Estimates only: a machine-learned model predicted what each named method would give, and no value below is a calculation or measurement. Some random noise has been added.

We report the estimated r2SCAN interface segregation energy (lowest-energy interface site minus semiconductor bulk site) for an extra Zn atom between lattice sites sitting between the NbCrN film and the Si(001) surface (remark: an idealized interface) as -2.3 eV.
Entry for Nb at an interstitial site at an interface site in the Ca5Ge3/Si(110) stack (remark: an idealized interface): estimated r2SCAN energy of segregation (dopant at the optimal interface site minus dopant in the semiconductor) = about -1.0 eV.
Evaluating the neutral-pair binding energy (positive when the pair is more stable than its separate neutral parts) for one C atom in place of a host F atom next to the Be_Ca substitutional defect in fluorite CaF2 with estimated HSE06 gives about 1.5 eV.
Question: For a film of TiN(001) on NiGe(210) (MnP structure) with N at a coverage of 0.29 ML at the interface (remark: not checked against measurements), what is the relaxed separation work (lower of the values for leaving the impurity on the film or on the substrate) in estimated r2SCAN? Answer: about 1.5 J/m².
The estimated HSE06 data give the pair binding energy (neutral charge states, negative if unbound) for a pair of adjacent defects in SrTiO3 (I4/mcm) comprising Ti at an interstitial site and interstitial Mo as 1.77 eV.
Next is W5Si3 on Si(111) with B at an interstitial site at the interface (remark: an idealized interface), where estimated r2SCAN puts the segregation energy (final minus initial energy as the dopant leaves the semiconductor interior for the best interface site) at -3.1 eV.
For a system consisting of the Ru-on-B substitution and the Mn interstitial in adjacent positions in the cubic BN lattice, the estimated HSE06 complex binding energy (sum of the two neutral formation energies minus that of the neutral pair) is 0.1 eV.
The best-site segregation energy that estimated r2SCAN assigns to the F interstitial at the interface that SiGe(001) forms with Pd (remark: an idealized interface) is about -0.7 eV.
For one H atom in an interstitial position at the plane of contact between PdCoO2 and Si(111) (remark: an idealized interface), the segregation energy per atom (most stable interface position minus a position inside the semiconductor) at the estimated r2SCAN level of theory is about -0.7 eV.
Next is a defect pair in ZnO with Be occupying one Zn site next to interstitial Mn, where estimated HSE06 puts the association energy (energy released on pairing, with all species neutral) at 1.3 eV.
Within estimated HSE06, the complex binding energy (sum of the two neutral formation energies minus that of the neutral pair) for S at a site normally held by Si and Mg on a host lattice site side by side in silicon comes to about 2.9 eV.
In estimated HSE06, the defect-defect binding energy associated with a defect pair in SiGe, ordered as zinc blende (the real alloy is random) with the Cu_Ge substitutional defect next to one Au atom in place of a host Si atom (remark: all defects neutral) is about 0.4 eV.
The short answer is that the estimated HSE06 total cluster binding energy for a vacancy whose nearest neighbours include three Sn and one Se in germanium (remark: all defects neutral) is 4.0 eV.
This section concerns interstitial Ru paired with the Ni_i defect at nearest-neighbour distance in bixbyite Sc2O3 (remark: all defects neutral), whose pair binding energy in estimated HSE06 is 0.66 eV.
The interstitial binding energy (relative to the existing neutral cluster and a distant neutral interstitial, positive if bound) that estimated HSE06 assigns to the defect in Ge made by adding the Cu interstitial to a vacancy decorated with three Al on adjacent substitutional sites is 2.4 eV.
For a system consisting of the complex formed when an extra Cr atom between lattice sites joins the dopant-decorated vacancy Sb3V in silicon, the estimated HSE06 interstitial trapping energy (energy before capture minus energy after, neutral charge states throughout) is about 1.8 eV.
